ML estimates for known or invented materials (not calculations).

[ML-r2SCAN+rVV10 with HSE06 band edges] In4As3P (Pmm2), Ge on P's site (remark: further charges may be stable): (0/−) thermodynamic transition level above the valence band edge = 0.04 eV
[ML-HSE06 + SOC] In0.4375Al0.5625As0.5625P0.4375/indium phosphide heterostructure on a (001) In0.5Al0.5As substrate (remark: this method failed a lab check): band offset VBM(In0.4375Al0.5625As0.5625P0.4375) − VBM(InP) = 0.05 eV
[ML-r2SCAN+rVV10] Ba3SnS4(010) surface (#25): specific surface energy = 0.46 J/m²
[ML-HSE06] LiPuClF4(10-1) surface (#12), from the bulk band edges: E_vac − E_VBM = 8.81 eV
[an ML model of the study of adsorption in HSE06+D4 (starting from r2SCAN's structures)] CoRhFe2(111) surface (#123): hydrogen adsorption energy E_ads at the HSE06-D4 level = -0.78 eV
[ML-r2SCAN+rVV10] bilayer PtBr2 (remark: this method failed a lab check): work of separation W_sep = 0.270 J/m²
[ML-DD-RSH-CAM] SiC (silicon carbide) (#216), antisite Si on the C sublattice (remark: further charges may be stable): (+/0) thermodynamic transition level above the valence band edge = 0.48 eV
[ML-r2SCAN+rVV10] ordered RbSn0.5Ge0.5P(010) surface (#6): E_vac − E_VBM = 3.01 eV
[ML-r2SCAN+rVV10 with HSE06 band edges] monolayer MoS2 on VN(100) (remark: this method failed a lab check): Schottky barrier Φ_n = 0.22 eV
[ML-HSE06] SrLi2GeS4(01-12) surface (#154), from the bulk band edges: E_vac − E_VBM = 6.52 eV
[ML-r2SCAN+rVV10 with HSE06 band edges] bismuth(0001) contact to germanium monosulfide monolayer (remark: this method failed a lab check): Schottky barrier Φ_n = 1.06 eV
[ML-r2SCAN] P2Pd2PtW4N9 (#187): estimated band gap E_g = 0.00 eV
[ML-r2SCAN] S in W at 450 K: free energy of solute segregation to grain boundaries = -2.94 eV
[ML-r2SCAN] ZrMoN2 (#166): estimated band gap E_g = 0.00 eV
[ML-r2SCAN] amorphous SiO2/HfO2 with a mixed-oxide dipole layer (50% Ca, 50% Pm) (remark: a learned potential made the glass; this method failed a lab check; the HfO2 is largely crystalline): ΔVt = -0.743 V
[ML-r2SCAN] ordered Hg0.25Zn0.75Se (#15): r2SCAN high-frequency relative permittivity = 7.41
[ML-r2SCANh] Zn2Br5Cl (C2): low-frequency dielectric constant = 5.70
[ML-HSE06] Nb7TcB8O32 (#121): ε_inf = 4.91
[ML-r2SCAN] CsUNbO6(100) surface (#14): E_vac − E_VBM = 4.87 eV
[ML-r2SCAN] Hf3Zr2Mn2InCo10 (#123): modulus of elasticity in shear = 93 GPa
[ML-r2SCAN] Ge2ON2 (#9): modulus of elasticity in shear = 60 GPa
[ML-r2SCAN] a-SiMgSrON (24.8 at.% Si, 8.1 at.% Mg, 5.8 at.% Sr, 57 at.% O and 4.3 at.% N) (remark: a learned potential made the glass): energy of formation per atom = -2.85 eV atom⁻¹
[ML-r2SCAN with HSE06 band edges] O-terminated diamond(001) with a Ta2Ni overlayer (remark: this method failed a lab check): Schottky barrier Φ_n = 3.00 eV
[ML-r2SCAN] Mg3V6Zn3PtO22 (C2): modulus of elasticity in shear = 40.4 GPa
[ML-r2SCAN] MgSi10N10(11-20) surface (#160): E_vac − E_VBM = 5.07 eV
[ML-r2SCAN] KYBeF6 (#11), neutral missing F atom, F-rich: formation energy = 6.90 eV
[ML-r2SCAN+rVV10] Hf2RuO5(OH) (#8): average electron effective mass = 4.0 m0
[ML-r2SCAN+rVV10] InTe2 (#12): heat of formation = -0.29 eV atom⁻¹
[ML-r2SCAN+rVV10 with HSE06 band edges] cobalt aluminide (100)/rhombohedral molybdenum disulfide (0001) (remark: this method failed a lab check): Schottky barrier Φ_n = 0.62 eV
[ML-r2SCAN] RbSc2Ti3N6 (#164): average linear thermal expansion coefficient at 300 K = 10.3 ppm/K
[ML-HSE06 with spin-orbit coupling where it matters, over all directions] FrRbS (#189), carriers: electrons: average electron effective mass = 0.30 m0
[an ML model of the study of adsorption in HSE06+D4 (starting from r2SCAN's structures)] H28C27S3O7(001) surface (#4): adsorption energy E_ads of CO calculated using HSE06 with the D4 dispersion correction = -0.28 eV